Task: estimate the ML-r2SCAN meta-GGA result for CuTiO2 (space group P63/mmc).
Answer: modulus of rigidity (G) 51 GPa

Task: estimate the ML-r²SCAN+D4 result for TaHf3Te4SeS3 (space group P-62m).
Answer: modulus of rigidity (G) 18.9 GPa

Task: estimate the ML-r2SCAN meta-GGA result for Pd7SnMg14F44 (space group C2/c).
Answer: modulus of rigidity (G) 38.7 GPa

Task: estimate the ML-r2SCAN meta-GGA result for NaAgSn2F10·2H2O (space group P1).
Answer: modulus of rigidity (G) 9.7 GPa